These calculated values have been blurred a little, so none is exact.

For the upper limit on E_mig for 3D diffusion for interstitial gold (Au_i) diffusion in rutile TiO2 (charge state +1), the approximate DFT-r2SCAN value is about 0.9 eV.
Approximate DFT-r2SCAN migration barrier height along [0 1 0] for interstitial silver (Ag_i) diffusion in ordered crystalline InGaZnO4 (charge state +1): about 0.2 eV.
Approximate DFT-r2SCAN puts the energy barrier for three-dimensional migration for Pt migration by the vacancy mechanism in Rh (Fm-3m, fcc, on Rh's site, paired with a vacancy of Rh) at about 2.2 eV.
Checked the approximate r2SCAN+rVV10 with HSE06 band edges valence band lineup (film measured from the substrate) for ZnSnSb2(101) (I-42d) deposited on TiO2(110) (P4_2/mnm) and got about 2.9 eV.
Modelling substitutional gallium next to the hydrogen interstitial in Ge with approximate DFT-HSE06, one finds that the pair binding energy (isolated defects minus complex) for neutral pair from neutral constituents is 1.19 eV.
The short answer is that the approximate DFT-HSE06 E_rel of an interstitial in the Si0.75Ge0.25 interior vs. the main interface site for O in an interfacial interstitial site of the Si0.75Ge0.25/Si(110) heterostructure (at a coverage of 1.19 × 10¹⁴ atoms cm⁻²) (remark: the alloy is an ordered stand-in) is about -0.02 eV.
This section concerns silicon at the boron position next to the hydrogen interstitial in cubic BAs (F-43m, cubic), whose pair binding energy (isolated defects minus complex) for Si_B^{+} + H_i^{-} -> (Si_B-H_i)^{0} in approximate DFT-HSE06 is about 1.0 eV.
Note on Se(10-10) (P3_121) covered by ZrNi3(10-10) (P6_3/mmc) (remark: this method failed a lab check: a barrier's change between two metals on one substrate): Schottky barrier to the valence band with approximate r2SCAN+rVV10 with HSE06 band edges is 0.36 eV.
Here the metastable E_CBM - E(−/2−) for carbon at the oxygen position next to calcium at the gallium position in beta-Ga2O3 is given by approximate DFT-HSE06 as 0.8 eV.
For a system consisting of In replacing Ge or Si at the interface between Ge and the Si(110) substrate (at a coverage of 1.59 × 10¹⁴ atoms cm⁻²), the approximate DFT-r2SCAN site energy w.r.t. the main interface site (substitutional, 1st Ge atomic layer) is 0.1 eV.
For the migration barrier height along [0 0 1] for Fe migration by the interstitial mechanism in SnO2 (P42/mnm, rutile, charge +3, unpaired electrons: 5), the approximate DFT-HSE06 value is 0.06 eV.
Within the approximate DFT-r2SCAN approximation, the pair binding energy (isolated defects minus complex) for Al_Hf^{-} + Ti_Hf^{2-} -> (Al_Hf-Ti_Hf)^{3-} for aluminum at the hafnium position next to titanium at the hafnium position in ferroelectric orthorhombic HfO2 takes the value about 0.1 eV.
